Surrogate-model predictions for possibly hypothetical materials (not first-principles results)

Crystal  Space group  System  Method  Remark  Result
ordered Sc0.75Al0.25N  I-42m  pair of Al_Sc and Sc_Al antisite defects, charge: 0  ML-r2SCAN+rVV10  -  energy to exchange two nearby atoms -0.5 eV
Y2Mg3Co2 (1 1 1) surface  Cmmm  -  ML-DFT (r2SCAN)  -  work function 3.6 eV
BiScSe3  Pnma  neutral Sc monovacancy, Sc-rich  ML-DFT (r2SCAN)  -  formation energy 7.0 eV
LiBaCrF6  P312  -  ML-r2SCAN+U  -  mean electron effective mass 17 electron masses
CaSn0.25Ti0.75O3/PbZrO3 on La0.5Bi0.5InO3(001)  -  -  an ML model of a dielectric-dependent hybrid+SOC  this method failed a lab check  hole barrier from the first layer into the second -0.8 eV
Cu3In5  I4/mmm  -  ML-DFT (r2SCAN)  -  bulk modulus 72 GPa
ordered Mg0.5Cd0.5Se0.5S0.5  P3m1  -  ML-r2SCAN+rVV10  -  mean electron effective mass 0.19 electron masses
Ru(0001) on NaF(001)  -  -  ML-r2SCAN+rVV10  this method failed a lab check  work of separation 0.4 J/m²